Compound, Space group, Case, Functional, Result
monoclinic GaNa2O11OsSr3, "C2/c, No. 15", at 300 K, ML-r²SCAN, lattice thermal conductivity κ_l in the absence of isotopic disorder 1.85 W/m·K
Ca3Cu(CN)3, P63/m, -, ML-r²SCAN, "κ_L (avg., isotopically pure, 300 K, r2SCAN-BTE) 1.93 W/m·K"
YMn2In3Cu2O12, P21/c, at 300 K, ML-r2SCAN+U, lattice thermal conductivity κ_l in the absence of isotopic disorder 3.4 W/m·K
LaGe2S4, Fdd2, at 300 K, ML-r²SCAN, lattice thermal conductivity κ_l in the absence of isotopic disorder 0.76 W/m·K
rhombohedral AlO3PZn3, "R3m, No. 160", temperature: 300, ML-r2SCAN+rVV10, "κ_L (avg., isotopically pure, 300 K, r2SCAN-BTE) 15.9 W/m·K"
tetragonal C10MgSi10, "I-4, No. 82", at 300 K, ML-r²SCAN, lattice thermal conductivity κ_l in the absence of isotopic disorder 123 W/m·K
SrCuCrF6, P-1, at 300 K, ML-r2SCAN+U, lattice thermal conductivity κ_l in the absence of isotopic disorder 1.74 W/m·K
monoclinic AcClI2, "C2/m, No. 12", -, ML-r2SCAN+rVV10, "κ_L (avg., isotopically pure, 300 K, r2SCAN-BTE) 0.95 W/m·K"
KLiHgS2, I-4m2, at 300 K, ML-r²SCAN, lattice thermal conductivity κ_l in the absence of isotopic disorder 0.79 W/m·K
triclinic AlCaF5, "P1, No. 1", -, ML-r²SCAN, "κ_L (avg., isotopically pure, 300 K, r2SCAN-BTE) 2.53 W/m·K"
monoclinic ordered RbGa0.5Al0.5Sn2, "P21, No. 4", -, ML-r²SCAN, "κ_L (avg., isotopically pure, 300 K, r2SCAN-BTE) 1.04 W/m·K"
LaInFe2O6, R32, temperature: 300, ML-r²SCAN, "κ_L (avg., isotopically pure, 300 K, r2SCAN-BTE) 3.5 W/m·K"